TiGe (Pnma, orthorhombic) / ML-r²SCAN / longitudinal sound velocity: 6.15 km s⁻¹
VNb2S3 (Immm, orthorhombic) / ML-r²SCAN / longitudinal sound velocity: 6.42 km s⁻¹
BaHf2Au2Sn2 (R-3m, rhombohedral) / ML-r²SCAN / longitudinal sound velocity: 3.41 km s⁻¹
NdCo3Si2 (P6/mmm, hexagonal) / ML-r²SCAN / longitudinal sound velocity: 6.46 km s⁻¹